Machine-learning estimates, not calculations

| formula | method | remark | work of separation [J m-2] |
|---|---|---|---|
| VNi3(112) on a Zr3O(0001) substrate | estimated r2SCAN+rVV10 | - | 4.8 |
| P63/mmc Mg(10-11) on Fm-3m La(100) | estimated r2SCAN+rVV10 | - | 1.5 |
| Fm-3m TaN(100) on P4/nmm PbBrF(001) | estimated r2SCAN+rVV10 | this method failed a lab check: work of separation | 0.6 |
| GaGeTe(0001) on a Bi2Se3(0001) substrate | estimated r2SCAN+rVV10 | - | 0.3 |
| Al(001)/rutile-structured IrO2(100) interface | estimated r2SCAN+rVV10 | this method has passed no lab check, and failed one on pairs that react | 4.8 |
| Mo2N(001) on a KBiS2(10-14) substrate | estimated r2SCAN+rVV10 | this method failed a lab check: work of separation | 1.7 |
| Ti(10-10) on a ZrH2(101) substrate | estimated r2SCAN+rVV10 | - | 3.2 |
| ThSe(100) on an AlNbO4(001) substrate | estimated r2SCAN+rVV10 | this method failed a lab check: work of separation | 0.9 |